Estimates from a network trained on simulations (not simulated directly).

Ba8Hf3O24Sb4 [I4/mmm], (112)-oriented surface, from the bulk band edges / ML-DFT (r2SCAN) / CBM depth below vacuum 1.15 eV
KTl2AlF6 [Fm-3m] / ML-r2SCAN+U / hole DOS effective mass 10.9 m0